* Al0.73Y0.27OxNy glass (N/(N+O) = 0.54): ML-r2SCAN+rVV10 (remark: a learned potential made the glass) Young's modulus 159 GPa
* LiCl(100) deposited on PbZrO3(001): ML-r2SCAN+rVV10 with HSE06 band edges valence offset (film less substrate) -1.0 eV